Within ML-r²SCAN, ZnPdRe [I41md] is found to have an imaginary part of the dielectric function at 633 nm of 28.9.
Mo2W2O11 [P4/n] was studied in ML-HSE, where its saturation magnetisation μ_0M_s equals 0.008 T.
TiMo3B8 [P-6m2] was studied in ML-r²SCAN, where its plasma frequency along the direction where it is highest equals 5.84 eV.
Pt2MnZr4 [Cmmm] was studied in ML-r²SCAN, where its optical reflectivity R at 650 nm equals 58.6 %.
Within ML-r²SCAN, La9ZnNiBi6 [Cmme] is found to have an optical reflectivity R at 650 nm of 40.6 %.
Within ML-HSE06 + spin-orbit coupling, the junction between Al0.4375Ga0.5625As and GaAs0.625P0.375 on GaAs(001) is found to have an estimated band gap Eg of Al0.4375Ga0.5625As of 1.92 eV.
Li3Fe4OF10 [P3221] was studied in ML-r²SCAN+U shifted to the HSE06 gap, where its Δn (long-wavelength limit) equals 0.107.
Within ML-r²SCAN, CaBi2O6 [P-31m] is found to have a highest polar LO phonon frequency of 591 cm-1.
Within ML-r²SCAN, CrAuSn [F-43m] is found to have a K of 88 GPa.
PdNiTe [R-3m] was studied in ML-r²SCAN+rVV10, where its absorptive part of the interband relative permittivity at 0.5 eV equals 56.
Within ML-r²SCAN, CsPd4Au2 [I4/mmm] is found to have a plasma frequency along the direction where it is highest of 3.97 eV.
Within ML-r²SCAN, PdBaS [Pca21] is found to have a maximum effective transverse piezoelectric stress constant of a clamped thin film of 0.340 C/m².
Within ML-r²SCAN, YMnAl [Imma] is found to have a resistivity–mean free path product along the best axis of 14.5 ×10⁻¹⁶ Ω m².
Within ML-r²SCAN, Mg3Sc3CuNi3Rh2 [C2/m] is found to have a stiffness coefficient c11 of 164 GPa.
Ba3EuBr4F4 [P4mm] was studied in ML-r²SCAN+rVV10 shifted to the HSE06 gap, where its index of refraction for c-polarized light (589 nm) equals 1.74.
Within ML-r²SCAN+rVV10, Pnma Ni2Si(001) on Fm-3m Ir2P(100) is found to have a work function difference (Ni2Si minus Ir2P) of -0.36 eV.
Within ML-r²SCAN+rVV10, Na2PtI4Br2 [I4/mmm] is found to have an estimated band gap with SOC of 0.41 eV.
ZrAgIn2 [R3m] was studied in ML-r²SCAN, where its optical reflectivity R at 633 nm equals 51.8 %.
Ti6CuGa [Pmm2] was studied in ML-r²SCAN, where its daylight transmittance of a 10 nm film equals 21.2 %.
KLi3Ge2O6 [Cmc21] was studied in ML-r²SCAN, where its F_vib(100 K) equals 71.6 meV atom⁻¹.
ErMn2NbSiPt3 [P-4m2] was studied in ML-r²SCAN, where its stiffness coefficient c13 equals 125 GPa.
Ni54Si20Zn17Co9 metallic glass was studied in ML-r²SCAN (remark: a learned potential made the glass), where its average coordination number Z equals 12.1.
Within ML-r²SCAN, CuCrO4 [C2/c] is found to have a stiffness coefficient c44 of 16.9 GPa.
Within ML-r²SCAN+rVV10, La4YbMg4Be2Nb8Sb2 [I-4m2] is found to have a reflection dip wavelength λ_dip of 529 nm.